Machine-learning estimates, not calculations

Compound, Theory, Remark, Work of separation [J/m^2]
MgSe₂(110) covered by rhodium silicide (110), estimated r2SCAN+rVV10, this method failed a lab check: work of separation, 1.35
mercuric iodide (001) covered by Ta₂GaC(0001), estimated r2SCAN+rVV10, this method failed a lab check: work of separation, 1.88
Pt₃Sn(111)/V-terminated SrVO₃(001), estimated r2SCAN+rVV10, "this method has passed no lab check, and failed one on pairs that react", 1.2
ScPt(110) covered by Nb₃S₄(10-10), estimated r2SCAN+rVV10, -, 2.03
BaPd(111) covered by tetragonal yttrium disilicide (101), estimated r2SCAN+rVV10, -, 1.91
thorium monotelluride (110) covered by tungsten disilicide (001), estimated r2SCAN+rVV10, -, 2.6
I-42d CdSiAs2(110) on Fm-3m Li2Te(111), estimated r2SCAN+rVV10, -, 0.31
Fm-3m Ni(100) on Immm Rb2PtS2(013), estimated r2SCAN+rVV10, this method failed a lab check: work of separation, 1.68